Estimates, from a fitted model

We study Te0.98Ge0.02O2, whose ML-estimated band gap is 3.46 eV.
We study FeCr₂PbS₅, whose ML-estimated band gap is 0.69 eV.
We study Cd₄Cu₃Ge₂Te₆I₆, whose ML-estimated band gap is 1.27 eV.
We study Ge₀.₉Sn₀.₁O, whose ML-estimated band gap is 2.56 eV.
We study CsSn0.17Mo1.83O6, whose ML-estimated band gap is 3.17 eV.
We study ScV2.92P0.08O9, whose ML-estimated band gap is 3.19 eV.
We study Tl₄As₂Se₁₁, whose ML-estimated band gap is 1.17 eV.
We study Gd₀.₅Y₁.₅SO₂, whose ML-estimated band gap is 4.93 eV.
We study Mg₃NbAgO₆, whose ML-estimated band gap is 3.31 eV.
We study CsBaBr₂.₃Cl₀.₇, whose ML-estimated band gap is 5.93 eV.
We study Li₁.₉Ag₀.₁SnS₃, whose ML-estimated band gap is 2.12 eV.
We study BaCs₂GeSe₄, whose ML-estimated band gap is 2.93 eV.